Ca3ZnCoO6 (R-3c)
functional: ML-r²SCAN+U shifted to the HSE06 gap
estimated E_onset − Eg: 0.12 eV

MgTaO3F (No. 82)
functional: ML-r²SCAN shifted to the HSE06 gap
estimated E_onset − Eg: 0.13 eV

Nb2VO5 (C2)
functional: ML-r²SCAN+U shifted to the HSE06 gap
estimated E_onset − Eg: 0.14 eV

Sr5ZrHg3Cl6F14 (No. 2)
functional: ML-r²SCAN shifted to the HSE06 gap
estimated E_onset − Eg: 0.36 eV

Mg2ZrSnO6 (No. 225)
functional: ML-r²SCAN shifted to the HSE06 gap
estimated E_onset − Eg: 0.36 eV

Ni7Ti5O18 (No. 1)
functional: ML-r²SCAN+U shifted to the HSE06 gap
estimated E_onset − Eg: 0.10 eV

magnesium titanium trioxide (No. 11)
functional: ML-r²SCAN shifted to the HSE06 gap
estimated E_onset − Eg: 0.11 eV

Fr2LiAmBr6 (No. 225)
functional: ML-r²SCAN+rVV10 shifted to the HSE06 gap
estimated E_onset − Eg: 0.10 eV